Machine-learning estimates, not calculations

rutile TiO2 [P42/mnm], C on Ti's site next to interstitial N by ML-predicted HSE06 -> complex binding energy (> 0 is attractive) for Fermi level at the host's own trapped hole's level 1.93 eV
4H-silicon carbide, Cl_Si-Ga_C by estimated HSE06 -> complex binding energy (> 0 is attractive) for Fermi level in the middle of the gap 2.42 eV
bixbyite indium oxide, Ge_In-Na_In by ML-HSE06 -> complex binding energy (> 0 is attractive) for Ge_In⁺ + Na_In⁻ → (Ge_In-Na_In)⁰ 0.81 eV
zinc-blende ZnS [F-43m], Ag on Zn's site next to B on Zn's site by ML-HSE06 -> complex binding energy (> 0 is attractive) for neutral defects 3.34 eV
alpha-alumina [R-3c], Be_Al-V_Al by surrogate HSE06 -> complex binding energy (> 0 is attractive) for Be_Al⁰ + V_Al⁺ → (Be_Al-V_Al)⁺ 1.05 eV
HfZrO4 (HZO) [Pc], Ge_Zr-La_Zr, ordered alloy structure by ML-estimated HSE06 -> complex binding energy (> 0 is attractive) for Ge_Zr⁰ + La_Zr⁰ → (Ge_Zr-La_Zr)⁰ 0.67 eV
β-gallium oxide [C2/m], Mo_Ga-Li_i by estimated HSE06 -> complex binding energy (> 0 is attractive) for Mo_Ga³⁺ + Li_i⁺ → (Mo_Ga-Li_i)⁴⁺ -1.01 eV
wurtzite gallium nitride, F_i-Ga_i by ML-estimated HSE06 -> complex binding energy (> 0 is attractive) for F_i⁻ + Ga_i³⁺ → (F_i-Ga_i)²⁺ 2.25 eV
zinc-blende gallium arsenide [F-43m], F_As-Cu_i by surrogate HSE06 -> complex binding energy (> 0 is attractive) for Fermi level at the conduction band minimum 1.58 eV
monoclinic hafnium oxide [P21/c], Nb_Hf-Nb_Hf by ML-predicted HSE06 -> complex binding energy (> 0 is attractive) for Fermi level in the middle of the gap -0.13 eV
hafnon (hafnium silicate), Sc_Si-N_i by estimated HSE06 -> complex binding energy (> 0 is attractive) for Sc_Si⁻ + N_i³⁺ → (Sc_Si-N_i)²⁺ 2.01 eV
germanium-I, Li_i-Li_i by estimated HSE06 -> complex binding energy (> 0 is attractive) for Li_i⁺ + Li_i⁺ → (Li_i-Li_i)²⁺ -0.24 eV